Properties predicted by machine learning for known or invented materials

ML-DFT-r2SCAN run on amorphous Si52La38Mg10 oxide (remark: a learned potential made the glass) finished: formation energy = -3.28 eV/atom